Compound & Symmetry & Theory & Remark & Result \\
\hline
LaRhGa$_2$ & Cmcm & ML-r2SCAN meta-GGA & - & T$_{lum}$ (film thickness 10 nm) 25 % \\
K$_9$Mg$_{10}$Fe$_3$As$_4$P$_6$O$_{44}$ & C2/c & ML-r²SCAN+U & - & estimated logarithmic volume derivative of the minimum direct bandgap 0.1 eV \\
Fm-3m Rh2P(111) on I4/m Nb5Te4(100) & - & ML-r²SCAN+rVV10 & - & contact potential 0.5 eV \\
AgSiNH$_4$F$_{14}$ & I$\bar{4}$ & ML-r2SCAN meta-GGA & - & average volume per atom 12 Å³/atom \\
trigonal Ga2Ni2MnTi & P-3m1 & ML-r2SCAN meta-GGA & - & reflectivity (450 nm) 48 % \\
ZrNbTeS glass (atomic ratio Zr:Nb:Te:S = 7:5:52:36) & - & ML-r²SCAN+rVV10 & a learned potential made the glass & average coordination number Z 3 \\
H$_6$O & R$\bar{3}$m & ML-r2SCAN meta-GGA & - & phonon free energy F$_{ph}$(298 K) 191 meV/atom \\
C30H32Mg6NiO4P2S4 & P-1 & ML-r²SCAN+rVV10 & - & κ$_{min}$ 1.0 W/m-K \\